At the ML-r²SCAN level, LaRhTa (space group Pnma) shows a λ at the reflectance dip of 474 nm. At the ML-r²SCAN level, IrGe5 (space group P4/mmm) shows a σ_abs/V for a small spherical nanoparticle in water at λ = 700–1350 nm of 3.53 μm²/μm³. At the ML-HSE level, Cl on O's site in Bi2O3 (space group P-421c) (remark: further charges may be stable) shows a (+1/0) level's depth below the conduction band minimum of 0.00 eV. According to ML-r2SCAN+rVV10, Mn3InP3 (space group P63mc) has a volume per atom of 17.8 Å³/atom. At the ML-r2SCAN+rVV10 level, ordered Sr3BiAs0.5P0.5 (space group P21/c) shows a transverse sound velocity of 1.88 km/s. At the ML-r2SCAN shifted to the HSE06 gap level, Ba3Al2O6 (space group I4/mmm) shows a coefficient of direct absorption for 589 nm light of 0.0 per μm. At the ML-r²SCAN level, RhBa2Zn3 (space group Amm2) shows a reflectance (λ = 550 nm) of 52.7 %. At the ML-r2SCAN+rVV10 level, Zr5H8N4OS (space group P21/c) shows an energy difference between the first and second conduction bands of 0.04 eV. According to ML-r²SCAN, LuPtGa2 (space group Cmcm) has a stiffness matrix element C13 of 99 GPa. At the ML-r²SCAN level, SrCaPr2Zn4O9 (space group P-1) shows a highest longitudinal-optic (LO) polar mode frequency of 656 cm⁻¹. According to ML-r²SCAN, Sr2Nb2O7 (space group Ima2) has a hole polaron binding energy of 350 meV. At the ML-r2SCAN with HSE06 band edges level, nitrogen substituting for oxygen in LuBiO3 (space group C2/c) (at the defect's most favorable μ limit) (remark: further charges may be stable) shows a ΔE_f(q = +2) with the Fermi energy at the VBM of 1.01 eV. According to ML-r²SCAN, ZrRuRhGa (space group F-43m) has a reflectance (λ = 650 nm) of 51.2 %. At the ML-HSE06 with spin–orbit coupling level, the junction between indium arsenide and In0.125Al0.1875Ga0.6875As on GaAs(001) shows a predicted E_g(InAs) of 0.344 eV. At the ML-r²SCAN level, Sc2Cu7Al12 (space group P-3) shows a LSPR quality factor −ε′/ε″ (λ = 633 nm) of 0.25. At the ML-r²SCAN level, Y2SrZrO (space group P4/mmm) shows a luminous transmittance of a 10 nm thick film of 32.7 %. At the ML-r²SCAN level, CCrAs (space group Pnma) shows a ΔH_f (incl. SOC) of 0.04 eV atom⁻¹. According to ML-r²SCAN, ordered ZnSiAs0.5P1.5 (space group C2) has a maximum longitudinal piezoelectric voltage coefficient g_33* of 7 mV m/N. According to ML-r²SCAN, Al10FeTeAsC (space group P4/mmm) has a largest on-site spin moment (sphere-integrated) of 1.34 μB. At the ML-r²SCAN level, La2ZrRh4Ge3 (space group P-4m2) shows a figure of merit ρλ along the optimal transport axis of 17.9 ×10⁻¹⁶ Ω m². At the ML-r²SCAN level, Ra3SrSb2O9 (space group P-1) shows an IR intensity of the most intense mode of 1027 km/mol. At the ML-r²SCAN level, Sr2Pt4SiAs3 (space group P-4m2) shows a min. plasma freq. of 3.11 eV. According to ML-r²SCAN, HfFeMg2 (space group P4/mmm) has a spin polarization at the Fermi level of -13 %. At the ML-r²SCAN level, Zr18CuGe3C13 (space group P-6m2) shows a theoretical density of 6.57 g/cm^3. According to ML-r2SCAN+U, La2MnTaO6 (space group P-1) has an E(VB) − E(VB−1) in the spin channel of the valence-band maximum of 0.661 eV. According to ML-r2SCAN with spin–orbit coupling, NbO(AsO4) (space group P21/c) has a spin-orbit-induced spin splitting in the valence band of 0.00 meV. According to ML-r²SCAN, ThRhAuSr (space group P4/nmm) has an Im ε_inter at ħω = 5 eV of 7.00. According to ML-r²SCAN, Y4Si6PdRh (space group Cm) has a volume per atom of 19.0 Å³/atom. According to ML-r2SCAN+U+rVV10, VI2 (space group Cmc21) has a bulk modulus (K) of 17 GPa. At the ML-r²SCAN level, Mg18Zn9Co6Rh (space group R-3m) shows a L* value of 83.5. According to ML-r²SCAN, the (001) surface of ZrSn3O8 (space group Pccn) (from the bulk band edges) has a conduction band minimum below the vacuum level of 5.19 eV. According to ML-r2SCAN+rVV10 shifted to the HSE06 gap, RbCaLaBr6 (space group P-31c) has a c-axis refractive index at 589 nm of 1.69.